ML estimates for materials that may not exist (not calculations).

amorphous Zr83Co17 oxide; ML-r2SCAN (remark: a learned potential made the glass); static dielectric constant 22.9
amorphous Si54W39Sr7 oxynitride with 47% N; ML-r2SCAN (remark: a learned potential made the glass); static dielectric constant 10.4
a-Se51Si27Ag22; ML-r2SCAN (remark: a learned potential made the glass); static dielectric constant 11.8
amorphous Ba60Si31Zr9 oxide; ML-r2SCAN (remark: a learned potential made the glass); static dielectric constant 13.6
amorphous Hf73In14Zn13 oxide; ML-r2SCAN (remark: a learned potential made the glass); static dielectric constant 18.5
glassy N-B-H (33 at.% B and 22 at.% H, balance N, density 2.009 g/cm³); ML-r2SCAN (remark: a learned potential made the glass); static dielectric constant 5.33
glassy GeYBO$_x$N$_y$ (Ge:Y:B = 62:33:5, O:N = 60:40); ML-r2SCAN (remark: a learned potential made the glass); static dielectric constant 13.7
amorphous Si71Al21Ba8 oxynitride with 34% N; ML-r2SCAN (remark: a learned potential made the glass); static dielectric constant 7.30
amorphous Ge34Te48Se18; ML-r2SCAN (remark: a learned potential made the glass); static dielectric constant 20.6
glassy SiZrO$_x$N$_y$ (Si:Zr = 82:18, O:N = 74:26); ML-r2SCAN (remark: a learned potential made the glass); static dielectric constant 7.02
glassy SiBH (atomic ratio Si:B:H = 50:40:10, density 2.165 g/cm³); ML-r2SCAN (remark: a learned potential made the glass); static dielectric constant 17.8
glassy Si$_{0.37}$Ga$_{0.34}$Ge$_{0.29}$O$_{1.83}$; ML-r2SCAN (remark: a learned potential made the glass); static dielectric constant 6.22